# Properties predicted by machine learning for materials that may not exist

formula, space group, case, theory, migration barrier [eV]
Co8GeSi7, P-1, "Co migration by the interstitial mechanism, path: the easiest", ML-r2SCAN on a learned potential's paths, 1.24
CuNiSb2Ru2O12, P-1, "O migration by the vacancy mechanism, path: the easiest", ML-r2SCAN on a learned potential's paths, 1.05
Sr5Mo2RuO11, #148, "Sr_{i} diffusion, ion charge: 2, path: the easiest", ML-r2SCAN+U on a learned potential's paths, 0.78
SiB4O8, #12, "Si vacancy hopping, ion charge: 2, path: the easiest", ML-HSE06 on a learned potential's paths, 2.73
Sn3Se5, #6, "Se vacancy hopping, path: the easiest", ML-r2SCAN+rVV10 on a learned potential's paths, 0.91
BaCaPt2Ga4, #38, "Ca vacancy hopping, path: the easiest", ML-r2SCAN on a learned potential's paths, 1.33
ordered Zn0.5Cd0.5Te, #26, "Zn vacancy hopping, ion charge: 2, path: the easiest", ML-HSE06 on a learned potential's paths, 1.20
barium stannate, #221, "Ba vacancy hopping, ion charge: 2, path: the easiest", ML-r2SCAN on a learned potential's paths, 4.65
Hf2AlC, #194, "Al vacancy hopping, path: the easiest", ML-r2SCAN on a learned potential's paths, 0.84
Tl2Rh2NpS6, #12, "Tl vacancy hopping, ion charge: 2, path: the easiest", ML-HSE06 on a learned potential's paths, 0.80
Mg8BeZn7Te16, #186, "Mg vacancy hopping, ion charge: 2, path: the easiest", ML-HSE06 on a learned potential's paths, 0.83
Ca6AuGa2, #136, "Ca vacancy hopping, path: the easiest", ML-r2SCAN on a learned potential's paths, 0.41
BaPtIn6, #12, "In_{i} diffusion, path: the easiest", ML-r2SCAN+rVV10 on a learned potential's paths, 0.30
YMoO4, #15, "Y vacancy hopping, ion charge: 3, path: the easiest", ML-r2SCAN+U on a learned potential's paths, 2.89
gallium arsenide, #216, "Ga vacancy hopping, ion charge: 2, path: the easiest", ML-r2SCAN on a learned potential's paths, 1.87
CdS, Pnma, "Cd migration by the vacancy mechanism, charge: 2, path: the easiest", ML-r2SCAN+rVV10 on a learned potential's paths, 0.59
MgAlBO4, #1, "Mg_{i} diffusion, ion charge: 2, path: the easiest", ML-r2SCAN on a learned potential's paths, 0.82
Ba3Ti2O7, #139, "O vacancy hopping, ion charge: -2, path: the easiest", ML-HSE06 on a learned potential's paths, 0.68
GaAl2, #141, "Al vacancy hopping, path: the easiest", ML-r2SCAN on a learned potential's paths, 0.53
calcium peroxide, #205, "Ca vacancy hopping, ion charge: 2, path: the easiest", ML-HSE06 on a learned potential's paths, 1.29
Y3AgO6, Pmn21, "Y migration by the vacancy mechanism, charge: 2, path: the easiest", ML-HSE06 on a learned potential's paths, 2.01
Co3RhSn8, #221, "Sn_{i} diffusion, path: the easiest", ML-r2SCAN on a learned potential's paths, 0.60
RuZn2, #140, "Zn vacancy hopping, path: the easiest", ML-r2SCAN on a learned potential's paths, 0.51
Ag2SnSe3, #36, "Ag_{i} diffusion, ion charge: 1, path: the easiest", ML-r2SCAN on a learned potential's paths, 0.09